Surrogate-model predictions

silicon, B-on-Si substitution and Pd at a site normally held by Si on neighbouring sites; ML-HSE06; binding energy (positive if they attract) (between neutral defects) 0.8 eV
α-Al2O3, nearest-neighbour pair of Li at an interstitial site and one H atom in an interstitial position; estimated HSE06; binding energy of the pair in charge state +2 -0.13 eV
4H-SiC, S_Si-Sn_Si complex; ML-estimated HSE06; binding energy (positive if they attract) (S_Si(+2) + Sn_Si(0) → S_Si–Sn_Si(+2)) 0.05 eV
polar orthorhombic HfO2, Si substituting for Hf with Lu on the Hf sublattice as its nearest neighbour; surrogate HSE06; complex binding energy with E_F at the host's own trapped hole's level 0.42 eV
beta-Ga2O3 in C2/m, complex of the Li interstitial and Ta on the Ga sublattice at nearest-neighbour separation; ML-HSE06 (remark: shallow levels aren't counted); +2/+1 level below the conduction band minimum 0.8 eV
monoclinic ZrO2, Lu at a site normally held by Zr and a single Y atom replacing Zr on neighbouring sites; surrogate HSE06; binding energy (positive if they attract) (Lu_Zr(0) + Y_Zr(+1) → Lu_Zr–Y_Zr(+1)) 1.1 eV
wurtzite AlN, Zn_Al substitutional defect adjacent to Na on the Al sublattice; ML-predicted HSE06 (remark: shallow levels aren't counted); transition level above valence band (-1/-2) 1.7 eV
ZnO, F_i^+1, wurtzite; surrogate r2SCAN; migration barrier 1.38 eV
Hf0.5Zr0.5O2 in hafnia's polar orthorhombic form, with Hf and Zr in alternate (001) planes, Al on Hf's site next to Ge on Zr's site; ML-estimated HSE06 (remark: shallow levels aren't counted); transition level above valence band (+1/0) 0.85 eV